# Properties predicted by machine learning for materials that may not exist

Sr$_{5}$ScSe$_{6}$ in #12 by ML-r²SCAN+rVV10 -> R(633 nm) 12 %
Sc$_{2}$Nb$_{15}$In$_{6}$Mo$_{2}$O$_{31}$ in #44 by ML-r2SCAN meta-GGA -> average phonon wavenumber 338 cm-1
Co2Ru2Ir5 in P-1 by ML-r2SCAN meta-GGA -> R(450 nm) 72 %
BaMgSe$_{2}$ in #62 by ML-r²SCAN+rVV10 shifted to the HSE06 gap -> maximum theoretical PV efficiency for a 0.5-micrometer-thick absorber (direct absorption only) 3 %
Zn$_{7}$SnAs$_{2}$W$_{7}$O$_{35}$ in #2 by ML-r2SCAN meta-GGA -> below-gap reflectance 0.13
GaSb$_{3}$Te$_{6}$ in #11 by ML-r²SCAN+rVV10 -> density of states at the Fermi energy 0.07 per eV per atom
MgIr$_{2}$Al$_{2}$ in #59 by ML-r2SCAN meta-GGA -> imaginary part of the dielectric constant due to interband transitions at 0.75 eV 32
barium thiosilicate in #62 by ML-r²SCAN+rVV10 -> electron effective mass along c 1.0 m_e
CaNi in #194 by ML-r²SCAN+rVV10 -> lowest of the three principal unscreened plasma energies 3.0 eV
CaCo$_{4}$Sn$_{4}$Ge$_{2}$ in #121 by ML-r2SCAN meta-GGA -> imaginary part of the dielectric constant due to interband transitions at 1 eV 10
Ca2SiO4 in Imma, S on Si's site by ML-HSE06 hybrid DFT (remark: further charges may be stable) -> (+1/0) donor level below the conduction band 4.1 eV
AcNd$_{9}$Sc$_{2}$ in #123 by ML-r2SCAN meta-GGA -> single-crystal elastic constant C13 22 GPa
CaNiPdGa2 in P-3 by ML-r2SCAN meta-GGA -> imaginary part of the dielectric constant due to interband transitions at 0.75 eV 52
HoRhIn in P-62m by ML-r2SCAN meta-GGA -> ω$_{p}$,max 4.1 eV
ordered Na$_{0.5}$Li$_{0.5}$NbTe$_{2}$ in #12 by ML-r²SCAN+rVV10 -> volumetric mass density 6.3 g/cm³
Sr$_{4}$Ag$_{2}$Mn$_{2}$O$_{2}$(AsO$_{3}$)(AsO$_{4}$)$_{3}$ in #1 by ML-r²SCAN+U shifted to the HSE06 gap -> direct absorption onset at α = 10 μm⁻¹ 4.0 eV